{"formula": "MgGa2Te4", "sg": "Aem2", "xc": "ML-HSE", "estimated band-gap energy [eV]": 1.39}
{"formula": "Ca3Tb2YFr3F18", "sg": "P3", "xc": "ML-PBE0", "remark": "4f levels left out", "estimated band-gap energy [eV]": 9.34}
{"formula": "K2USnTe4", "sg": "P2/m", "xc": "ML-HSE", "estimated band-gap energy [eV]": 1.20}
{"formula": "Bi2Te2Se", "sg": "Cc", "xc": "ML-HSE06+D3", "estimated band-gap energy [eV]": 0.71}
{"formula": "Pd3BiSe2Mg2", "sg": "C2", "xc": "ML-HSE", "estimated band-gap energy [eV]": 0.00}
{"formula": "KGaMo2O8", "sg": "P-3m1", "xc": "ML-HSE", "estimated band-gap energy [eV]": 5.57}
{"formula": "Y2PtSe4", "sg": "P21/c", "xc": "ML-HSE", "estimated band-gap energy [eV]": 1.52}
{"formula": "ZnGa2GeN4", "sg": "Pc", "xc": "ML-HSE", "estimated band-gap energy [eV]": 3.17}
{"formula": "RbLu2C6O6N6Cl", "sg": "P63/m", "xc": "ML-HSE", "estimated band-gap energy [eV]": 6.02}
{"formula": "Ag2Fe2US6", "sg": "C2/m", "xc": "ML-HSE", "estimated band-gap energy [eV]": 1.12}
{"formula": "CsYGe5S12", "sg": "P-1", "xc": "ML-HSE", "estimated band-gap energy [eV]": 3.18}
{"formula": "C3HO6Y", "sg": "Pnma", "xc": "ML-HSE", "estimated band-gap energy [eV]": 5.00}